# Machine-learning estimates for possibly hypothetical materials (not first-principles results)

Calculations on the cubic SrF2(110)/cubic LiBr(100) heterointerface, fit 2 with ML-r2SCAN+rVV10 with HSE06 band edges yield a valence band offset E_v(film) − E_v(substrate) of -3.32 eV. Calculations on the α-SrTa2O6(100)/monoclinic HgCdO2(11-1) heterointerface with ML-r2SCAN+rVV10 with HSE06 band edges yield a valence band offset E_v(film) − E_v(substrate) of -1.18 eV. With ML-r2SCAN+rVV10 with HSE06 band edges, we obtain for the t-ZrO2(101)/stannite-type Cu2CdSnTe4(001) heterointerface a valence band offset E_v(film) − E_v(substrate) of -3.76 eV. Calculations on the cubic antiperovskite K3AuO(110)/cubic GeTe(100) heterointerface with ML-r2SCAN+rVV10 with HSE06 band edges yield a valence band offset E_v(film) − E_v(substrate) of -0.17 eV.